Values estimated by a neural network for real and hypothetical materials (not first-principles results)

ML-DFT-r2SCAN run on Pt3Mn2La in P6/mmm, hexagonal finished: states at the Fermi level = 0.451 per eV per atom